Ca2MnAlLa5 (space group Ima2) by ML-r2SCAN+U => site magnetic moment (max.) 4 Bohr magnetons
Ca₄ZnInMn₄O₁₄ (space group P4̄) by ML-r2SCAN+U => energy of the next same-spin conduction band above the lowest conduction band 0.3 eV
Nd₃SiN₃ (space group Pm) by ML-r2SCAN => small-sphere absorption in water over the 700–1350 nm range 9 μm²/μm³
Y₈Ca₃Te₃Se (space group R3̄m) by ML-r2SCAN+rVV10 => spectral width of the hyperbolic regime 0.00 eV